Machine-learning estimates, not calculations

estimated r²SCAN+rVV10 run on Pnma SnSe(100) deposited on P-3m1 SnSe2(0001) finished: work of interfacial separation = 0.33 J m⁻²
estimated r²SCAN+rVV10 run on P4mm BaTiO3(100) deposited on Pa-3 RuTe2(100) finished: work of interfacial separation = 0.53 J m⁻²
estimated r²SCAN+rVV10 run on Pa-3 CuS2(110) on Fm-3m LaS(100) finished: work of interfacial separation = 2.55 J m⁻²
estimated r²SCAN+rVV10 run on Fm-3m HfC(100) deposited on Pm-3m YbPd(111) finished: work of interfacial separation = 2.38 J m⁻²
estimated r²SCAN+rVV10 run on I4/mmm Ba2HfS4(001) deposited on Immm CsS(101) finished: work of interfacial separation = 0.38 J m⁻²
estimated r²SCAN+rVV10 run on P42/mnm RuO2(101) deposited on Immm Nb3B4(001) finished: work of interfacial separation = 4.43 J m⁻²
estimated r²SCAN+rVV10 run on Pnnm CrB4(101) deposited on P63/mmc PtSb(10-10) finished: work of interfacial separation = 1.62 J m⁻²
estimated r²SCAN+rVV10 run on F-43m AlAs(100) deposited on I-42d MgSiAs2(001) finished: work of interfacial separation = 2.05 J m⁻²
estimated r²SCAN+rVV10 run on P63/mcm Hf5Ge3(10-10) deposited on Fm-3m LaN(100) (remark: this method failed a lab check: work of separation) finished: work of interfacial separation = 2.73 J m⁻²
estimated r²SCAN+rVV10 run on P-3m1 Mg3Sb2(0001) deposited on R-3m Sr2NBr(0001) finished: work of interfacial separation = 0.33 J m⁻²
estimated r²SCAN+rVV10 run on Ir(111) on Nb2O5(100) (B-type pentoxide structure) (remark: this method failed a lab check: a work of adhesion's change between two substrates) finished: work of separation (WoS) = 1.26 J m⁻²
estimated r²SCAN+rVV10 run on F-43m GaP(100) deposited on Fdd2 Sr3As4(010) finished: work of interfacial separation = 0.96 J m⁻²
estimated r²SCAN+rVV10 run on W(110)/Bi2O3(010) (remark: this method failed a lab check: a work of adhesion's change between two substrates) finished: work of separation (WoS) = 1.68 J m⁻²
estimated r²SCAN+rVV10 run on W(110)/diamond-structured C(111) (remark: this method failed its lab check) finished: work of separation (WoS) = 2.97 J m⁻²
estimated r²SCAN+rVV10 run on Fm-3m HfN(100) deposited on Fm-3m Co(100) finished: work of interfacial separation = 3.17 J m⁻²
estimated r²SCAN+rVV10 run on R-3m Sb(01-15) deposited on Im-3m Ta(111) finished: work of interfacial separation = 3.38 J m⁻²
estimated r²SCAN+rVV10 run on V(110)/Si-terminated CoSi(111) (remark: this method has passed no lab check, and failed one on pairs that react) finished: work of separation (WoS) = 4.88 J m⁻²
estimated r²SCAN+rVV10 run on Fm-3m NiSi2(111) deposited on P63/mmc Al5C3N(0001) (remark: this method failed a lab check: work of separation) finished: work of interfacial separation = 0.99 J m⁻²
estimated r²SCAN+rVV10 run on I41/a BaMoO4(001) deposited on R-3m NaYS2(10-14) finished: work of interfacial separation = 0.88 J m⁻²
estimated r²SCAN+rVV10 run on I4/mmm VNi3(101) deposited on Fddd TiSi2(001) finished: work of interfacial separation = 4.6 J m⁻²
estimated r²SCAN+rVV10 run on Fdd2 Sr3P4(110) deposited on Fd-3m Ge(100) finished: work of interfacial separation = 1.26 J m⁻²
estimated r²SCAN+rVV10 run on P-62m TaN(10-10) deposited on Pnma Pt2Ge3(100) finished: work of interfacial separation = 3.18 J m⁻²
estimated r²SCAN+rVV10 run on P63/mmc PtSb(10-10) deposited on P63/mmc InGaO3(0001) (remark: this method failed a lab check: work of separation) finished: work of interfacial separation = 0.79 J m⁻²
estimated r²SCAN+rVV10 run on Sn(100) on CdF2(110) (fluorite structure) (remark: this method failed a lab check: a work of adhesion's change between two substrates) finished: work of separation (WoS) = 0.7 J m⁻²
estimated r²SCAN+rVV10 run on Pm-3m TiTc(111) deposited on Fm-3m CoSi2(111) finished: work of interfacial separation = 4.66 J m⁻²